# A fitted model's guesses for materials that may not exist

1. Ba₈GaRh₇F₄₀(023̄) (P1̄, No. 2): ML-r²SCAN surface energy 0.55 J/m²
2. Hf₂Al₁₇(0001) (R3̄m, No. 166): ML-r²SCAN surface energy 0.89 J/m²
3. Hf₂Cr₃Ir(202̄1) (P6₃/mmc, No. 194): ML-r²SCAN surface energy 2.39 J/m²
4. YSi2 (P6422), (11-22) surface: ML-r²SCAN+rVV10 surface energy 1.06 J/m²
5. Cu₂SiSnTe₂As₂(011) (C222₁, No. 20): ML-r²SCAN+rVV10 surface energy 0.62 J/m²
6. VGe2 (Fddd), (101) surface: ML-DFT-LDA surface energy 1.60 J/m²
7. Ti7Al6SiO14 (Fmm2), (021) surface: ML-r²SCAN surface energy 1.49 J/m²
8. NIn(111) (Pm3̄m, No. 221): ML-r²SCAN surface energy 0.77 J/m²
9. PdAsTe₄(101̄) (P2/m, No. 10): ML-r²SCAN+rVV10 surface energy 0.35 J/m²
10. LiPd₂ScSe₂(101) (I4̄2d, No. 122): ML-r²SCAN+rVV10 surface energy 0.87 J/m²
11. Mg₅Te₃Se₂(100) (I4̄m2, No. 119): ML-r²SCAN surface energy 0.43 J/m²
12. WO₃(112) (I4̄2d, No. 122): ML-r²SCAN surface energy 0.68 J/m²
13. GaAs₃(211) (Pm3̄m, No. 221): ML-r²SCAN surface energy 0.17 J/m²
14. Tl₄MnCl₆(112̄3) (R3̄c, No. 167): ML-r²SCAN+U+rVV10 surface energy 0.30 J/m²
15. SiB₂CS₂(112̄0) (P3m1, No. 156): ML-r²SCAN surface energy 1.92 J/m²
16. Ti3Al (Fm-3m), (331) surface: ML-r²SCAN surface energy 2.09 J/m²
17. Ca₁₃Sc₆TiSn₃F₅₅(010) (Fdd2, No. 43): ML-r²SCAN surface energy 0.48 J/m²
18. La₃Sc₂As₁₆Pt₂Au₄(110) (Pmn2₁, No. 31): ML-r²SCAN surface energy 0.77 J/m²
19. La₄SbP₂(061) (Cmcm, No. 63): ML-r²SCAN+rVV10 surface energy 0.94 J/m²
20. Sr₃Ca₂(0001) (R3̄m, No. 166): ML-r²SCAN surface energy 0.38 J/m²
21. HfZnGa₂O₆(001) (I4₁/a, No. 88): ML-r²SCAN surface energy 1.12 J/m²
22. Rb₂UWSb₂O₁₂(101) (C2/m, No. 12): ML-r²SCAN surface energy 0.80 J/m²
23. ScZr₃N₄(111) (Cmmm, No. 65): ML-r²SCAN surface energy 1.72 J/m²
24. Sc2CaPo4 (Pnma), (111) surface: ML-r²SCAN+rVV10 surface energy 0.61 J/m²